# Properties predicted by machine learning for possibly hypothetical materials (not simulated directly)

1. ErHf3N4 (space group #221), neutral vacant N site, N-rich limit: ML-DFT (r2SCAN) formation energy 3.67 eV
2. hexagonal Laves phase ZrOs2(11-22): ML-DFT (r2SCAN) work function 4.23 eV
3. Nb4Ta2Ga3C4 (space group #25): ML-DFT (r2SCAN) formation energy -0.59 eV/atom
4. bilayer Zr2PS2: ML-r2SCAN+rVV10 (remark: this method failed a lab check) work of separation 0.327 J/m²
5. CdSe1−xTex (x = 0.25)/In0.4375Al0.5625As0.125Sb0.875 heterojunction on a (001) AlSb substrate: ML-HSE06 + spin-orbit coupling (remark: this method failed a lab check) electron barrier from the first layer into the second 0.90 eV
6. Tl(0001) on BaO(110) (rock salt structure): ML-r2SCAN+rVV10 with HSE06 band edges electron barrier 0.67 eV
7. Hf (hafnium metal) (space group #194), dilute solid solution of nickel: ML-DFT (r2SCAN) heat of solution from its element 0.69 eV
8. β-Ga2O3(001)–CuAl interface: ML-r2SCAN with HSE06 band edges (remark: this method failed a lab check) electron barrier -0.04 eV
9. CsScZnTe3 (space group #63): ML-DFT (r2SCAN) shear modulus 14.1 GPa
10. Cu2CdSiSeS3 (space group Cm), P on Si's site: ML-r2SCAN with HSE06 band edges (remark: further charges may be stable) transition level above valence band (+1/0) 1.66 eV
11. amorphous As15Ge41Se44: ML-hybrid DFT (HSE06) (remark: a learned potential made the glass) estimated gap without tail states 1.76 eV
12. Fe8Zn (space group R-3), (0001) surface: ML-DFT (r2SCAN) surface energy 2.32 J/m2
13. La3Al4Ge4 (space group #70): ML-DFT (r2SCAN) shear modulus 41.7 GPa
14. Cd3Si deposited on a-ZrO2, with 7 O/nm² at the interface: ML-DFT (r2SCAN) (remark: a learned potential made the glass; this method failed a lab check) effective work function 4.59 eV
15. Al(Au) alloy at 400 K: ML-DFT (r2SCAN) free energy of segregation to grain boundaries -0.47 eV
16. In2FeSn2Mo (space group #125): ML-DFT (r2SCAN) shear modulus 43.8 GPa
17. orthorhombic CaGe2O5, Sb-on-Ca substitution: ML-r2SCAN with HSE06 band edges (remark: further charges may be stable) transition level above valence band (+1/0) 4.14 eV
18. AuRhS2 (space group #13), vacant Au site: ML-hybrid DFT (HSE06) (remark: further charges may be stable) transition level above valence band (0/-1) 0.03 eV
19. fcc copper, dilute solid solution of silicon: ML-DFT (r2SCAN) heat of solution from its element -0.22 eV
20. MgFe(CO3)2 (space group R-3): ML-hybrid DFT (HSE06) electronic permittivity 2.90
21. V2Ru2Ge (space group I4/mmm): ML-DFT (r2SCAN) mean linear thermal expansion at 300 K 8.3 ppm/K
22. Y2RhGe2(301) (space group #127): ML-RPBE adsorption energy of CO by RPBE -1.87 eV
23. Sr3SbN (space group #194): ML-DFT (r2SCAN) bulk modulus 41.2 GPa
24. K2BaSb2O7(001) (space group #139), from the bulk band edges: ML-hybrid DFT (HSE06) ionization energy 5.06 eV
25. amorphous Ge23Si26Ga10Se41: ML-r2SCAN+D3 (remark: a learned potential made the glass) estimated gap without tail states 1.55 eV
26. GaSiTeS glass (atomic ratio Ga:Si:Te:S = 8:13:31:48): an ML model of a learned potential density 3.51 g/cm³
27. Na3Fe3Se4S2 (space group #3): ML-r2SCAN+rVV10 hole mass 1.58 m_e
28. Re6OsNi (space group P-6m2): ML-DFT (r2SCAN) shear modulus 185 GPa
29. Ca2Zn3Sn (space group #69): ML-DFT (r2SCAN) shear modulus 32.7 GPa
30. AgSe glass (atomic ratio Ag:Se = 14:86): ML-r2SCAN with HSE06's shift (remark: a learned potential made the glass; this method failed a lab check) estimated Tauc gap 0.87 eV
31. Y3Hf9Ni3H2N13 (space group #44): ML-DFT (r2SCAN) bulk modulus 227 GPa
32. CsLiPuO3 (space group #11), calculated at 300 K: ML-DFT (r2SCAN) isotopically pure lattice thermal conductivity 2.74 W/(m K)